# Machine-learning estimates for possibly hypothetical materials (not simulated directly)

P63/mmc Ti2AlC(0001) on R3m GeTe(11-20) by ML-r2SCAN+rVV10 with HSE06 band edges (remark: this method failed a lab check) => Schottky barrier to the conduction band 0.33 eV
Ta6Nb2SnPb3O4(010) surface [Pmc2_1] by ML-r2SCAN+rVV10 => workfunction 4.18 eV